Estimated by a model fitted to DFT

At the ML-predicted r2SCAN+rVV10 level, P6/mmm CoSn(10-10) on P63/mcm Nb5N6(10-10) shows a work of separation of 3.1 J m⁻². According to ML-predicted r2SCAN+rVV10, a Nb$_3$Se$_4$(10-10)/ScAlN$_2$(110) [wurtzite (10-10)] stack (remark: this method failed a lab check: work of separation) has a work of separation of 1.8 J m⁻². At the ML-predicted r2SCAN+rVV10 level, a film of Mg(0001) on ZrSiO$_4$(101) (remark: this method failed a lab check: a work of adhesion's change between two substrates) shows a work of separation of 1.3 J m⁻². According to ML-predicted r2SCAN+rVV10, Pm-3m HoRh(111) on P63/mmc Ti3Al(0001) has a work of separation of 3.9 J m⁻². At the ML-predicted r2SCAN+rVV10 level, a TiRu(100)/tetragonal HfO$_2$(001) stack (remark: this method failed a lab check: work of separation) shows a work of separation of 2.4 J m⁻². According to ML-predicted r2SCAN+rVV10, P63/mmc La(0001) on P213 PtAl(100) has a work of separation of 2.9 J m⁻². According to ML-predicted r2SCAN+rVV10, a MoSi$_2$(001)/CdTe(111)B stack (remark: this method failed a lab check: work of separation) has a work of separation of 0.8 J m⁻². At the ML-predicted r2SCAN+rVV10 level, I4/mcm W2B(211) on Fm-3m YP(100) shows a work of separation of 2.7 J m⁻².